Within ML-r²SCAN+rVV10 with HSE06 band edges, Fm-3m Au(111) on F-43m InAs(110) (remark: this method failed a lab check) is found to have an E_c − E_F at the interface of -0.29 eV.
Within ML-r2SCAN, Sr6Y3Sn4Ge2P9N2 (P-1) is found to have a heat of formation of -1.02 eV/atom.